crystal & symmetry & system & functional & remark & result \\
\hline
orthorhombic YSi(010) on MoO2(101) [P41212] & - & - & ML-r2SCAN+rVV10 with HSE06 band edges & this method failed a lab check & electron barrier 0.59 eV \\
InSbSe & Pm & N on Se's site, in the growth that favours it most & ML-r2SCAN+rVV10 with HSE06 band edges & further charges may be stable & formation energy with Fermi level in mid gap 2.33 eV \\
silver tantalum selenide (Ag3TaSe4) & I-42m, tetragonal & (112) face & ML-r2SCAN+rVV10 & - & ionization potential 5.78 eV \\
Mg2SiO4 & Fd-3m & interstitial B & an ML model of the study of a defect (r2SCAN, against HSE06's band edges, with one trapped carrier's self-interaction removed) & further charges may be stable & defect's formation energy in mid-gap, under the growth that favours it 6.26 eV \\
SrO & Fm-3m & (100) surface & an ML model of the study of adsorption in HSE06 (starting from r2SCAN's structures) & - & adsorption energy of F by HSE06 1.04 eV \\
cubic LaMg2(111) deposited on hexagonal Nb3Se4(10-10) & - & - & ML-r2SCAN+rVV10 & this method failed a lab check & work of separation 1.81 J/m² \\
lithium cerium sulfide (Li2CeS3) & C2/c, monoclinic & - & ML-DFT-HSE06 & - & predicted band gap 2.14 eV \\
magnesium zinc telluride (MgZnTe2) & Cm, monoclinic & point defect V_Mg & ML-DFT-HSE06 & further charges may be stable & transition level above valence band (0/-1) 0.66 eV \\
calcium tin selenide (Ca5SnSe6) & C2/m, monoclinic & 300 K & ML-r2SCAN+rVV10 & - & isotopically pure lattice thermal conductivity 4.8 W/(m K) \\
hafnium chromium germanide (HfCrGe) & I4/mmm, tetragonal & - & ML-DFT-r2SCAN & - & mean linear thermal expansion at 300 K 9.5 ppm/K \\
amorphous sodium silicon oxynitride (Si/(Na+Si) = 0.47, N/(N+O) = 0.34) & - & - & ML-r2SCAN+rVV10 & a learned potential made the glass & formation energy -2.08 eV/atom \\
junction between β-AlInxGa1−xO3 (x = 0.5) and β-Lu2O3 (substrate: β-Ga2O3(010)) & - & - & an ML model of a dielectric-dependent hybrid + SOC & this method failed a lab check & electron barrier from the first layer into the second 1.80 eV \\
Bi2SbSe & R-3m, rhombohedral & (10-14) face & ML-RPBE & - & adsorption energy of CH3 by RPBE 1.14 eV \\
Ir17Ag23 intermetallic & P1, triclinic & - & ML-DFT-r2SCAN & - & predicted band gap 0.00 eV \\
SrIn2TeSe3 & P21, monoclinic & 300 K & ML-r2SCAN+rVV10 & - & isotopically pure lattice thermal conductivity 0.83 W/(m K) \\
LiInSe2 & I-42d & interstitial Li & ML-DFT-HSE06 & further charges may be stable & transition level above valence band (+1/0) 2.48 eV \\